Compound; Symmetry; Case; Functional; Remark; Result
La3SnSe; Pm-3m; -; ML-PBEsol+SOC; -; electron-phonon resistivity at 300 K 47 μΩ cm
non-crystalline Si–As–Se (13 at.% Si, 36 at.% As and 51 at.% Se); -; -; an ML model of a learned potential; -; density 3.8 g/cm^3
Cr1 Pd3 Ru4 Ti4; Pm, No. 6; -; ML-r²SCAN; -; E_form -0.5 eV atom⁻¹
TaIr on InP(001); -; -; ML-r2SCAN with HSE06 band edges; this method failed a lab check; Schottky barrier height for electrons 0.3 eV
Pd(111) on NiGe(210) (MnP structure); -; -; ML-r2SCAN+rVV10; this method failed a lab check; ideal work of separation (W_sep) 3.2 J/m²
HfO2(10-1) (P2_1/c) on top of CuGaTe2(110) (I-42d); -; -; ML-r2SCAN+rVV10; this method failed a lab check; separation work 0.7 J/m²
Pt; Fm-3m; dilute Fe solute; ML-r²SCAN; -; heat of solution ΔH_sol from the pure element -1.4 eV
CdS0.4375Se0.5625/InAs0.8125Sb0.1875 on GaSb(001); -; -; ML-HSE06+SOC; this method failed a lab check; band offset VBM(CdS0.4375Se0.5625) − VBM(InAs0.8125Sb0.1875) -1.1 eV
C2 Co1 Y1; P4_1, No. 76; -; ML-r²SCAN; -; Drude plasma frequency 0.6 eV
Sr3P2F4; P2/c; -; ML-r²SCAN; -; K_0 55 GPa
non-crystalline magnesium niobium oxide (Nb/(Mg+Nb) = 0.09); -; -; ML-r2SCAN+rVV10; a learned potential made the glass; elastic modulus 123 GPa
C22 Co1 F24 N4 O8; P-1, No. 2; -; ML-r2SCAN+rVV10; -; effective hole mass 24 mₑ
B1 Fe1 H2 Mn1 O7 Sb1; C2/m, No. 12; -; ML-r2SCAN+rVV10; -; shear modulus 55 GPa
Sn(110) (I4_1/amd) on top of SrZnO2(101) (Pnma); -; -; ML-r2SCAN+rVV10; this method failed a lab check; separation work 0.8 J/m²
Ge/Si0.71875Ge0.28125 on Si(001); -; -; ML-HSE06+SOC; this method failed a lab check; band offset CBM(Si0.71875Ge0.28125) − CBM(Ge) -0.3 eV
Cl6 Na1 Rb1 Zr1; P-31c, No. 163; -; ML-r2SCAN+rVV10; -; estimated bandgap 4.3 eV
Cd in the Pd matrix (T = 450 K); -; -; ML-r²SCAN; -; free energy of solute segregation to grain boundaries -0.2 eV
Sr2N2O7 gate dielectric on InGaP2; -; -; ML-r2SCAN with hybrid band edges; "a learned potential made the glass; this method failed a lab check"; band offset CBM(Sr2N2O7) − CBM(InGaP2) 1.7 eV
HfO(NO3)2; C2/c; -; ML-r2SCAN+rVV10; -; E_form -1.3 eV atom⁻¹
Ag3Sn contact on AlGaN2(000-1); -; -; ML-r2SCAN with HSE06 band edges; this method failed a lab check; Schottky barrier height for electrons 2.8 eV
Fm-3m PbF2(110) on P42/mnm TiO2(100); -; -; ML-r2SCAN+rVV10 with HSE06 band edges; -; band offset VBM(PbF2) − VBM(TiO2) -0.3 eV
non-crystalline SiTiSrAlOx (Si:Ti:Sr:Al = 44:25:23:8); -; -; an ML model of a learned potential; -; density 3.3 g/cm^3
potassium orthostannate (K4SnO4); P-1, No. 2; In_Sn center, growth conditions most conducive to defect formation; ML-r2SCAN with HSE06 band edges; further charges may be stable; formation energy ΔE_f with the Fermi level at the center of the bandgap 0.3 eV
VCu2Ag; Fm-3m; (211) surface; ML-r²SCAN; -; work function φ 4.2 eV